Estimates, from a fitted model

Columns: ML-estimated bulk modulus [GPa]; ML-estimated melting point [kelvin]
AsGaSi₂O₇: 47.7 1183
BSe (boron monoselenide): 41.0 1281
VAsPt: 171 1434
Tb₂Ti₁.₉₂Zr₀.₀₈O₇: 200 2112
Cr2Mo2S: 178 1738
RbNaO (P4/nmm): 34.5 955
VSiMo: 224 2292
Re₂Rb: 57 1515